MgInGa₂ in P4/mmm
functional: ML-r2SCAN
cohesive energy: 2.44 eV per atom

Mg₅Co₂O₈ in P1
functional: ML-r2SCAN+rVV10 and HSE06
frequency ω of the strongest infrared-active mode: 495 1/cm

PbCdO3 in P63mc
functional: ML-r2SCAN+U
polaronic binding energy of a conduction electron: 32 meV

CaYPdPt in Amm2
functional: ML-r2SCAN
interband ε2 at 0.5 eV: 27.8